Surrogate-model predictions

At the ML-predicted r2SCAN+rVV10 level, Mo(110) [Im-3m] on a SiS2(010) [Ibam] substrate (remark: this method failed a lab check: work of separation) shows a work of separation of 1.87 J/m2.
According to ML-predicted r2SCAN+rVV10, TbMg(110) [Pm-3m] on a Ti3InN(100) [Pm-3m] substrate has a work of separation of 2.42 J/m2.